Estimates for ideal, clean interfaces

[surrogate r2SCAN+rVV10] LiGa (110) on a RbLaSe2 (10-14) substrate (remark: this method failed a lab check: work of separation): work of separation = 0.58 J/m²